Estimated by a model fitted to DFT

crystal	method	remark	work of separation [J/m²]
pyrochlore Bi₂Ru₂O₇ (111)/zircon-type GdVO₄ (100) stack	surrogate r2SCAN+rVV10	this method failed a lab check: work of separation	1.29
orthorhombic Bi₂SiO₅ (110)/antiperovskite K₃OI (100) stack	surrogate r2SCAN+rVV10	-	1.27
cubic RhSi (110)/hexagonal Ru (0001) stack	surrogate r2SCAN+rVV10	-	4.06
trigonal Zr₅Te₆ (112̄0)/cubic InP (110) stack	surrogate r2SCAN+rVV10	this method failed a lab check: work of separation	1.06
cubic LaPt₂ (111)/α2-Ti₃Al (101̄0) stack	surrogate r2SCAN+rVV10	-	3.37
tetragonal MgH₂ (100)/cubic LiBr (100) stack	surrogate r2SCAN+rVV10	-	0.19
tetragonal Y₂BiO₂ (103)/orthorhombic ZrGe₂ (021) stack	surrogate r2SCAN+rVV10	-	1.55
P4/mmm MnPt(110) on Pm-3m TbZn(111)	surrogate r2SCAN+rVV10	-	3.37
rhombohedral Sb (011̄5)/rhombohedral KNdS₂ (0001) stack	surrogate r2SCAN+rVV10	this method failed a lab check: work of separation	0.32
bcc Mo (100)/tetragonal SmSF (001) stack	surrogate r2SCAN+rVV10	this method failed a lab check: work of separation	2.2
perovskite Ti₃AlC (100)/cubic Cu₃NbSe₄ (100) stack	surrogate r2SCAN+rVV10	this method failed a lab check: work of separation	2.04
B2 YAg (111)/cubic GaN (110) stack	surrogate r2SCAN+rVV10	this method failed a lab check: work of separation	2.74